Surrogate-model predictions

formula; functional; remark; result
P6/mmm NbAu2(10-10) on Fd-3m SrPd2(110); ML-predicted r2SCAN+rVV10; -; work per unit area to separate the interface into two free surfaces 3.3 J m⁻²
ZnSe (111)B [F-43m]/PbTi3O7 (001) [P21/m] junction; ML-predicted r2SCAN+rVV10; -; work per unit area to separate the interface into two free surfaces 1 J m⁻²
Co2FeSi (110) [Fm-3m]/MnF2 (110) [P42/mnm] junction; ML-predicted r2SCAN+rVV10; this method failed a lab check: work of separation; work per unit area to separate the interface into two free surfaces 0.9 J m⁻²
Mo (111) [Im-3m]/MgAu (100) [Pm-3m] junction; ML-predicted r2SCAN+rVV10; -; work per unit area to separate the interface into two free surfaces 3.1 J m⁻²
CuGaS2 (110) [I-42d]/HfO2 (100) [P42/nmc] junction; ML-predicted r2SCAN+rVV10; -; work per unit area to separate the interface into two free surfaces 1.4 J m⁻²
I4/mcm Ta2Ni(110) on R-3m B(10-11); ML-predicted r2SCAN+rVV10; this method failed a lab check: work of separation; work per unit area to separate the interface into two free surfaces 6.2 J m⁻²
film of Ir (111) on W2C (111) (ζ-Fe2N type); ML-predicted r2SCAN+rVV10; this method has passed no lab check, and failed one on pairs that react; reversible work per unit area to separate the interface into two free surfaces 4.4 J m⁻²
film of Sr (001) on CaCO3 (10−14) (calcite type); ML-predicted r2SCAN+rVV10; this method failed a lab check: a work of adhesion's change between two substrates; reversible work per unit area to separate the interface into two free surfaces 0.5 J m⁻²
SiGe (110) [F-43m]/CaTiO3 (100) [Pnma] junction; ML-predicted r2SCAN+rVV10; -; work per unit area to separate the interface into two free surfaces 1.8 J m⁻²
Fm-3m LaTe(100) on I4/m Ti4O5(001); ML-predicted r2SCAN+rVV10; -; work per unit area to separate the interface into two free surfaces 1.4 J m⁻²
Pm-3m AuZn(100) on R-3m CdCN2(11-20); ML-predicted r2SCAN+rVV10; this method failed a lab check: work of separation; work per unit area to separate the interface into two free surfaces 1.3 J m⁻²
Ca(111) on MoB2(01−12) (rhombohedral MoB2 structure); ML-predicted r2SCAN+rVV10; this method has passed no lab check, and failed one on pairs that react; reversible work per unit area to separate the interface into two free surfaces 2.4 J m⁻²
AuSn (0001) [P63/mmc]/W (110) [Im-3m] junction; ML-predicted r2SCAN+rVV10; -; work per unit area to separate the interface into two free surfaces 3.2 J m⁻²
ZrRh3 (111) [Pm-3m]/Al (100) [Fm-3m] junction; ML-predicted r2SCAN+rVV10; -; work per unit area to separate the interface into two free surfaces 4.4 J m⁻²
R-3c Ti2O3(0001) on Fm-3m Ag(111); ML-predicted r2SCAN+rVV10; -; work per unit area to separate the interface into two free surfaces 1.8 J m⁻²
R3m NiS(10-11) on P-3m1 ZrS2(0001); ML-predicted r2SCAN+rVV10; this method failed a lab check: work of separation; work per unit area to separate the interface into two free surfaces 0.3 J m⁻²
P63/mmc Ti2InN(0001) on Fm-3m MnS(100); ML-predicted r2SCAN+rVV10; this method failed a lab check: work of separation; work per unit area to separate the interface into two free surfaces 2.7 J m⁻²
TiRe (110) [Pm-3m]/TiW (100) [Fd-3m] [bcc (100)] junction; ML-predicted r2SCAN+rVV10; -; work per unit area to separate the interface into two free surfaces 4.8 J m⁻²
WSi2 (101) [I4/mmm]/Ag2BaGeS4 (110) [I-42m] junction; ML-predicted r2SCAN+rVV10; this method failed a lab check: work of separation; work per unit area to separate the interface into two free surfaces 1.2 J m⁻²
TiN(001) on TiSi(001) (FeB structure); ML-predicted r2SCAN+rVV10; this method has passed no lab check, and failed one on pairs that react; reversible work per unit area to separate the interface into two free surfaces 2.1 J m⁻²
CaTi2O4 (010) [Cmcm]/Pd7Se4 (100) [P21212] junction; ML-predicted r2SCAN+rVV10; -; work per unit area to separate the interface into two free surfaces 2.3 J m⁻²
Pd16S7 (110) [I-43m]/HfO2 (110) [Fm-3m] junction; ML-predicted r2SCAN+rVV10; this method failed a lab check: work of separation; work per unit area to separate the interface into two free surfaces 1.4 J m⁻²
F-43m ZnS(111)A on Fd-3m C(110); ML-predicted r2SCAN+rVV10; -; work per unit area to separate the interface into two free surfaces 1.6 J m⁻²
Pm-3n Mo3Ge(100) on Fm-3m K2PdCl6(100); ML-predicted r2SCAN+rVV10; this method failed a lab check: work of separation; work per unit area to separate the interface into two free surfaces 2.2 J m⁻²
Ti6Ge5 (010) [Ibam]/YCu5 (10-10) [P6/mmm] junction; ML-predicted r2SCAN+rVV10; -; work per unit area to separate the interface into two free surfaces 2.7 J m⁻²
BaMg2P2 (0001) [P-3m1]/AgCuS (001) [Cmcm] junction; ML-predicted r2SCAN+rVV10; -; work per unit area to separate the interface into two free surfaces 1.3 J m⁻²
Cu2GeSe3 (010) [Cc]/AgAuF4 (110) [I4/mcm] junction; ML-predicted r2SCAN+rVV10; -; work per unit area to separate the interface into two free surfaces 0.7 J m⁻²
Mg2Si (110) [Fm-3m]/ScPtSb (110) [F-43m] junction; ML-predicted r2SCAN+rVV10; -; work per unit area to separate the interface into two free surfaces 2.1 J m⁻²
Ti3Se4 (10-10) [P63/m]/TiCoSb (110) [F-43m] junction; ML-predicted r2SCAN+rVV10; this method failed a lab check: work of separation; work per unit area to separate the interface into two free surfaces 1.5 J m⁻²
TaAs (103) [I41md]/PtCoO2 (01-12) [R-3m] junction; ML-predicted r2SCAN+rVV10; -; work per unit area to separate the interface into two free surfaces 1.6 J m⁻²
La (0001) [P63/mmc]/Hf5Al3N (10-11) [P63/mcm] junction; ML-predicted r2SCAN+rVV10; -; work per unit area to separate the interface into two free surfaces 2.6 J m⁻²
AlGaAs2 (100) [P-4m2] [zincblende (110)]/P2O5 (100) [Pnma] junction; ML-predicted r2SCAN+rVV10; -; work per unit area to separate the interface into two free surfaces 0.3 J m⁻²